Ca2La2O5 [I4/mmm]; ML-HSE06; predicted SOC-corrected band gap: 3.86 eV
orthorhombic Dy2GeS5 [#55]; ML-r2SCANh (remark: 4f levels left out); predicted SOC-corrected band gap: 0.86 eV
trigonal KLiSe [#164]; ML-HSE06; predicted SOC-corrected band gap: 3.26 eV
orthorhombic In3Ag3Se8S4 [#26]; ML-HSE06; predicted SOC-corrected band gap: 1.37 eV
monoclinic CaBiO2I [#11]; ML-HSE06; predicted SOC-corrected band gap: 3.54 eV
In5As3Te3 [Pmm2]; ML-r2SCAN+rVV10; predicted SOC-corrected band gap: 0.06 eV
cubic Ca3Cu4Ga4 [#217]; ML-r2SCAN; predicted SOC-corrected band gap: 0.00 eV
monoclinic Cs2Sb4S7 [#14]; ML-r2SCAN+rVV10; predicted SOC-corrected band gap: 1.72 eV